| crystal | symmetry | system | functional | remark | result |
|---|---|---|---|---|---|
| ZnTe (110)/Ge2Sb2Te5 (0001) heterojunction, coincidence cell 2 | - | - | ML-r2SCAN+rVV10 with HSE06 band edges | - | valence offset (film less substrate) -0.60 eV |
| Cu5O(PO4)3 | P21/m | (001) surface | ML-r2SCAN | - | work function 6.79 eV |
| TaNi2Ga in contact with AlP (110) | - | - | ML-r2SCAN | - | interface energy 0.95 J/m² |
| K6CdTe4 | P63mc | - | ML-r2SCAN+rVV10 | - | bulk modulus 16.0 GPa |
| Fm-3m NaCl(110) on R-3m B6O(01-12) | - | - | ML-r2SCAN+rVV10 with HSE06 band edges | - | valence offset (film less substrate) -3.48 eV |
| C8H8CuF6N4As | P-1 | - | ML-r2SCAN+rVV10 | - | mean electron mass 7.7 m_e |
| NiSb in contact with InAlAs2 (001) | - | - | ML-r2SCAN | - | interface energy 0.90 J/m² |
| ZnRh2(P2O7)2 | P-1 | (01-1) surface, from the bulk band edges | ML-r2SCAN | - | ionization energy 6.88 eV |
| Cr5Sb8Ir5 | Imm2 | - | ML-PBEsol + spin-orbit coupling | - | phonon-limited resistivity at 300 K 130 μΩ cm |
| Cs4BeInSb3 | R-3m | strontium dopant on a cesium site (SrCs) | ML-r2SCAN with HSE06 band edges | further charges may be stable | transition level above valence band (+1/0) 1.32 eV |
| SnO2 | Pna21 | (010) surface, from the bulk band edges | ML-r2SCAN | - | ionization energy 8.68 eV |
| ScCu2Ga in contact with Si (001) | - | - | ML-r2SCAN with HSE06 band edges | this method failed a lab check | electron barrier 0.12 eV |